Estimated by a model fitted to DFT

Ti₃Se₄(10-10) on an InBi(001) substrate | ML-estimated r2SCAN+rVV10 | work of separation: 0.82 J/m²
MgPd(100) on a ThNiSn(110) substrate | ML-estimated r2SCAN+rVV10 (remark: this method failed a lab check: work of separation) | work of separation: 2.97 J/m²